# A fitted model's guesses for possibly hypothetical materials (not calculations)

Ca3Co(SO3)4 (space group I41/a) by ML-r2SCAN+U → vibrational free energy at 1000 K -211 meV per atom
P-3m1 Ta2C(0001) on Imm2 SrSi6N8(010), fit 3 by ML-r2SCAN+rVV10 → interfacial dipole shift 0.54 eV